Surrogate-model predictions for real and hypothetical materials (not calculations)

ML-HSE run on Zr6C2ON2 (C2/m) finished: predicted band gap = 0.0 eV